Neural-network predictions for materials that may not exist

We ran ML-r²SCAN on TbMgMn4Pd2Pt2 (Cmc21) and found that its visible transmittance T_vis at a film thickness of 10 nm is 23.9 %.
When LiLuZnWO6 (P21) is calculated with ML-r²SCAN, the integrated IR intensity (strongest peak) is 998 km/mol.
We ran ML-r²SCAN+U+rVV10 shifted to the HSE06 gap on triclinic Ce3CI5 (P-1) and found that its birefringence (λ = 589 nm) is 0.49.
When YNbFe4CoSb13 (P3m1) is calculated with ML-r²SCAN, the density is 7.70 g cm⁻³.